# Output of a DFT surrogate for known or invented materials

1. LaCu₄Zn₂ [I4/mmm], (001) facet: ML-RPBE ΔE_H (RPBE) -0.3 eV
2. Hf₃Cu₂O [P4₁32], (110) facet: ML-r2SCAN meta-GGA energy of adsorption of H₂O (r²SCAN meta-GGA) -1.2 eV
3. BaSc₂S₄ [Pnma], (210) facet: ML-r2SCAN meta-GGA DFT-r2SCAN adsorption energy of atomic fluorine -0.4 eV
4. U₃CrCoIr₅ [P4/mmm], (111) facet: an ML model of the study of adsorption in HSE06+D4 (starting from r2SCAN's structures) E_ads(N) from HSE06+D4 -1.7 eV
5. V₃GaCN [P3̄m1], (101̄1) facet: ML-RPBE ΔE_CH₃* (RPBE) 0.4 eV
6. La₂Sc₃Si₄ [P2₁/c], (100) facet: ML-BEEF-vdW, on RPBE's structures BEEF-vdW adsorption energy of CO -1.4 eV
7. Au₃ScN₄ [Pmn2₁], (010) facet: an ML model of the study of adsorption in HSE06 (starting from r2SCAN's structures) ΔE_O* (HSE06) 2.5 eV
8. Pd₅Te₄ [P2₁/c], (102̄) facet: ML-r2SCAN meta-GGA energy of adsorption of CO (r²SCAN meta-GGA) -0.8 eV
9. PdMn₄Au₇ [P3̄m1], (0001) facet: an ML model of the study of adsorption in HSE06+D4 (starting from r2SCAN+rVV10's structures) E_ads(H) from HSE06+D4 0.1 eV
10. YIrTi5 [P4/mmm], (102) surface: ML-RPBE ΔE_OH* (RPBE) -2.4 eV
11. Er₂MnC₄ [Ibam], (010) facet: an ML model of the study of adsorption in HSE06 (starting from r2SCAN's structures) ΔE_N* (HSE06) -0.1 eV
12. Zr₄Ni₄BiAs₃ [R3m], (112̄0) facet: ML-r2SCAN meta-GGA energy of adsorption of H₂O (r²SCAN meta-GGA) -1.2 eV
13. Bi₄Ag₃Ca₅ [P3̄m1], (011̄3) facet: ML-BEEF-vdW, on RPBE's structures BEEF-vdW adsorption energy of OH -1.4 eV
14. CaIrP [I4₁md], (114) facet: ML-RPBE ΔE_OH* (RPBE) -1.0 eV
15. Ba₂RuAuN [P4/mmm], (001) facet: ML-RPBE ΔE_H (RPBE) -0.2 eV
16. CaAg₂Te₂ [Pnma], (112) facet: ML-r2SCAN meta-GGA energy of adsorption of H₂O (r²SCAN meta-GGA) -0.9 eV
17. Mg₈IrAl₇Sn₈ [F4̄3m], (100) facet: ML-r2SCAN meta-GGA DFT-r2SCAN adsorption energy of atomic chlorine -1.9 eV
18. LaNi₇BiB₂P [P312], (112̄2) facet: ML-BEEF-vdW, on RPBE's structures BEEF-vdW adsorption energy of OH -1.1 eV
19. Tm₅Ta₃Mn₂Pt₃ [P4₂nm], (110) facet: ML-RPBE ΔE_N (RPBE) -2.3 eV
20. Sr₃Al₂As₄ [C2/c], (201̄) facet: ML-RPBE ΔE_CO* (RPBE) -0.3 eV
21. Ta2MoO7 [P21/c], (10-1) surface: ML-r2SCAN meta-GGA DFT-r2SCAN adsorption energy of atomic hydrogen -0.3 eV
22. Hf4CuN2 [Cmcm], (130) surface: ML-RPBE ΔE_C (RPBE) 0.9 eV
23. YbRhPtSi [Pnma], (001) facet: ML-r2SCAN meta-GGA DFT-r2SCAN adsorption energy of atomic nitrogen -0.2 eV
24. Na₄Y₃US₈ [R3̄m], (011̄5) facet: an ML model of the study of adsorption in HSE06+D4 (starting from r2SCAN's structures) H₂O adsorption energy (HSE06+D4) -0.9 eV
25. Sr₃MoO₆ [P2₁/c], (102̄) facet: ML-r2SCAN meta-GGA DFT-r2SCAN adsorption energy of atomic chlorine -1.2 eV
26. Ge₂O₃ [P2₁/c], (100) facet: ML-r2SCAN meta-GGA DFT-r2SCAN adsorption energy of atomic nitrogen 2.5 eV
27. Ga2Al4O7 [P-3], (10-10) surface: ML-RPBE ΔE_C (RPBE) 4.0 eV
28. InHf₂S₄ [Cmcm], (010) facet: ML-RPBE ΔE_O (RPBE) 0.1 eV
29. Bi₂MoO₄(IrO₃)₂ [C2/c], (100) facet: ML-r2SCAN meta-GGA energy of adsorption of CO (r²SCAN meta-GGA) -0.9 eV
30. Y₃Al₃Zn₂Pd₄ [Imm2], (001) facet: an ML model of the study of adsorption in HSE06 (starting from r2SCAN's structures) OH adsorption energy (HSE06) -2.0 eV
31. Os₄Al₁₃ [C2/m], (120) facet: an ML model of the study of adsorption in HSE06 (starting from r2SCAN's structures) ΔE_H* (HSE06) -0.7 eV
32. iron digermanide [P6₂22], (112̄1) facet: ML-RPBE ΔE_OH* (RPBE) -0.1 eV